Properties predicted by machine learning for real and hypothetical materials

We ran ML-r2SCAN+rVV10 on amorphous 87ZnO·8.5In₂O₃·4.5Ga₂O₃ (remark: a learned potential made the glass) and found that its Young's modulus is 94 GPa. We ran ML-DFT-HSE06 on Rb5ErMo4O16 in P2/c (remark: 4f levels left out) and found that its estimated band gap is 5.46 eV. When H₃₅C₂₂N₅O₇ in Cmc2₁ is calculated with ML-r2SCAN+rVV10, the electron effective mass is 12.0 electron masses. When the interface of InP with In₀.₅Al₀.₅As₀.₉₃₇₅Sb₀.₀₆₂₅, (001) orientation, at the in-plane lattice constant of InAs is calculated with ML-HSE06 + SOC (remark: this method failed a lab check), the hole barrier from the first layer into the second is -0.20 eV.